amorphous Ca74Ir26 oxide
functional: ML-DFT (r2SCAN)
remark: a learned potential made the glass
static dielectric constant: 14.0

SiZrAlON glass (34 at.% Si, 4 at.% Zr, 1.6 at.% Al, 24.8 at.% O and 35.7 at.% N)
functional: ML-DFT (r2SCAN)
remark: a learned potential made the glass
static dielectric constant: 8.3